Task: estimate the ML-r²SCAN result for Ba3Ca3Ge2O10 [P6_3mc].
Answer: maximum energy harvesting figure of merit 0.72 GPa

Q: What does ML-r2SCAN+rVV10 and r2SCAN give for Sr4Bi2O [I4mm]?
A: The maximum energy harvesting figure of merit is 4.01 GPa.

Q: What does ML-r2SCAN+rVV10 and r2SCAN give for Sb2Te2Se [R3m]?
A: The maximum energy harvesting figure of merit is 2.27 GPa.

Task: estimate the ML-r2SCAN and HSE06 result for Ac3FeInS7 [P6_3].
Answer: maximum energy harvesting figure of merit 3.99 GPa